Learned estimates of DFT results for possibly hypothetical materials:

ML-r2SCAN+rVV10 with HSE06 band edges predicts that Fm-3m KF(100) on I41/a AgTcO4(112) has a valence offset (film less substrate) of -1.29 eV. ML-r2SCAN+rVV10 with HSE06 band edges predicts that Pnma NdScO3(100) covered by Fm-3m CaO(100) (remark: 4f levels left out) has a valence offset (film less substrate) of 0.71 eV. ML-r2SCAN+rVV10 with HSE06 band edges gives Fm-3m CeO2(111) covered by P21/c NdPO4(001) (remark: 4f levels left out) a valence offset (film less substrate) of -0.53 eV. ML-r2SCAN+rVV10 with HSE06 band edges gives P42/nmc HfO2(100) covered by P2/c InNbO4(010) a valence offset (film less substrate) of -0.45 eV. ML-r2SCAN+rVV10 with HSE06 band edges gives C2/m AlNbO4(001) covered by P-4m2 Ga2AsP(001) [zincblende (100)] a valence offset (film less substrate) of 4.20 eV. ML-r2SCAN+rVV10 with HSE06 band edges predicts that Fm-3m Cs2TeCl6(111) covered by C2/c Nb2O5(100) has a valence offset (film less substrate) of -1.36 eV. ML-r2SCAN+rVV10 with HSE06 band edges gives P3221 SiO2(01-11) covered by Pnma LaAsTe(101) a valence offset (film less substrate) of 4.77 eV. ML-r2SCAN+rVV10 with HSE06 band edges predicts that P213 TiOS(100) covered by P4/nmm LiOH(001) has a valence offset (film less substrate) of -2.23 eV. ML-r2SCAN+rVV10 with HSE06 band edges predicts that P21 Te2O5(10-1) covered by Pnnm CaCl2(010), lattice match 4 has a valence offset (film less substrate) of 0.55 eV. ML-r2SCAN+rVV10 with HSE06 band edges predicts that P42/mnm TiO2(100) covered by P-3m1 La2O3(0001) has a valence offset (film less substrate) of 0.34 eV. ML-r2SCAN+rVV10 with HSE06 band edges predicts that C2221 BaNb2O6(021) covered by Imma SiB3(110) has a valence offset (film less substrate) of 3.23 eV. ML-r2SCAN+rVV10 with HSE06 band edges gives Fm-3m CdF2(111) covered by P42/nmc ZrO2(001), lattice match 2 a valence offset (film less substrate) of 1.43 eV. ML-r2SCAN+rVV10 with HSE06 band edges gives R-3c LaAlO3(11-20) covered by F-43m InSb(100) a valence offset (film less substrate) of 3.72 eV. ML-r2SCAN+rVV10 with HSE06 band edges gives P3221 SiO2(10-10) covered by Cmcm CaSO4(001), lattice match 3 a valence offset (film less substrate) of 0.71 eV. ML-r2SCAN+rVV10 with HSE06 band edges gives Ia-3 Dy2O3(110) on Pnma SrHfO3(010), fit 4 (remark: 4f levels left out) a valence offset (film less substrate) of 0.00 eV. ML-r2SCAN+rVV10 with HSE06 band edges predicts that Cmcm Ca3VN3(010) covered by P42/nmc ZrO2(001) has a valence offset (film less substrate) of -4.19 eV. ML-r2SCAN+rVV10 with HSE06 band edges gives Ia-3 Y2O3(110) covered by P4/nmm BaZrN2(001) a valence offset (film less substrate) of 2.44 eV. ML-r2SCAN+rVV10 with HSE06 band edges predicts that I41/amd TaBO4(110) covered by Cmcm KCuO2(010) has a valence offset (film less substrate) of 3.79 eV. ML-r2SCAN+rVV10 with HSE06 band edges gives I41/a CaMoO4(112) covered by P-3m1 CaI2(0001) a valence offset (film less substrate) of 1.52 eV. ML-r2SCAN+rVV10 with HSE06 band edges predicts that Pnma NaMgF3(001) covered by Pnma Ca2Si(011), lattice match 3 has a valence offset (film less substrate) of 7.04 eV. ML-r2SCAN+rVV10 with HSE06 band edges predicts that R3m InGaZnO4(11-20) covered by P63mc BeO(10-10) has a valence offset (film less substrate) of -0.83 eV. ML-r2SCAN+rVV10 with HSE06 band edges predicts that F-43m ZnS(110) covered by P63mc CdSe(11-20) has a valence offset (film less substrate) of 0.41 eV. ML-r2SCAN+rVV10 with HSE06 band edges gives Pnma CaPdO3(010) covered by Pnma CaSnO3(010) a valence offset (film less substrate) of -0.77 eV. ML-r2SCAN+rVV10 with HSE06 band edges predicts that R-3m RbErS2(10-11) covered by Fm-3m NaCl(100), lattice match 2 (remark: 4f levels left out) has a valence offset (film less substrate) of -2.27 eV. ML-r2SCAN+rVV10 with HSE06 band edges gives C2/c MgGeO3(110) covered by Fm-3m YN(100) a valence offset (film less substrate) of 3.55 eV. ML-r2SCAN+rVV10 with HSE06 band edges gives P63mc GaN(10-10) covered by Ibam SiS2(100) a valence offset (film less substrate) of -0.96 eV. ML-r2SCAN+rVV10 with HSE06 band edges predicts that P-3m1 SrMg2N2(10-11) covered by R-3m TlBiS2(0001) has a valence offset (film less substrate) of -0.21 eV. ML-r2SCAN+rVV10 with HSE06 band edges gives P4/nmm PrSF(001) on P63/mmc Na3As(0001), fit 3 (remark: 4f levels left out) a valence offset (film less substrate) of -2.21 eV. ML-r2SCAN+rVV10 with HSE06 band edges gives F-43m BP(110) covered by F-43m ZnSe(100) a valence offset (film less substrate) of -0.51 eV. ML-r2SCAN+rVV10 with HSE06 band edges predicts that P63mc MgTe(11-20) on Cm ScAl3N4(010) [wurtzite (11-20)] has a valence offset (film less substrate) of 1.17 eV. ML-r2SCAN+rVV10 with HSE06 band edges predicts that Fm-3m LiI(110) covered by R-3c LaAlO3(0001) has a valence offset (film less substrate) of -1.95 eV. ML-r2SCAN+rVV10 with HSE06 band edges predicts that Fm-3m Li2S(110) covered by Pm-3m KHgF3(110) has a valence offset (film less substrate) of -0.92 eV.